Estimated by a model fitted to DFT

{"formula": "CsCl-type TbZn(100) on a rock-salt LaBi(100) substrate", "xc": "estimated r²SCAN+rVV10", "W_sep [J/m²]": 1.62}
{"formula": "orthorhombic Ru5Si3(100) on a cubic YP(100) substrate", "xc": "estimated r²SCAN+rVV10", "W_sep [J/m²]": 2.51}
{"formula": "orthorhombic BiTi8O7(010) on a cubic SrS(100) substrate", "xc": "estimated r²SCAN+rVV10", "remark": "this method failed a lab check: work of separation", "W_sep [J/m²]": 0.69}
{"formula": "tetragonal HfSiS(001) on a hexagonal GaN(10-10) substrate", "xc": "estimated r²SCAN+rVV10", "remark": "this method failed a lab check: work of separation", "W_sep [J/m²]": 0.5}
{"formula": "orthorhombic CoB(210) on an orthorhombic K2Se3(010) substrate", "xc": "estimated r²SCAN+rVV10", "remark": "this method failed a lab check: work of separation", "W_sep [J/m²]": 1.43}
{"formula": "tetragonal Hf2Si(101) on a WC-type ZrTe(10-11) substrate", "xc": "estimated r²SCAN+rVV10", "W_sep [J/m²]": 2.65}
{"formula": "orthorhombic ScGe(010) on an orthorhombic Co2Si(100) substrate", "xc": "estimated r²SCAN+rVV10", "W_sep [J/m²]": 3.64}
{"formula": "Hf(0001) on MoB(110) (α-MoB structure)", "xc": "estimated r²SCAN+rVV10", "remark": "this method has passed no lab check, and failed one on pairs that react", "W_sep [J/m²]": 4.66}